Formula; Space group; Method; Maximum plasma energy ħω_p [eV]
LaPd2Sb2; I4/mmm; ML-r2SCAN meta-GGA; 4.56
HfPdCuAl; P-6m2; ML-r2SCAN meta-GGA; 4.28
Mg3In8GaBi4; Imm2; ML-r2SCAN+rVV10; 4.62
Mo2Pd6Au; C2/m; ML-r2SCAN meta-GGA; 3.89
ScMg2Zr; P4/mmm; ML-r2SCAN meta-GGA; 3.40
ZrNb2AlV6; I4/mmm; ML-r2SCAN meta-GGA; 2.73
Ba3Ca4Ag4; Immm; ML-r2SCAN meta-GGA; 2.77
Ca5AgIn4; P4/mmm; ML-r2SCAN meta-GGA; 5.80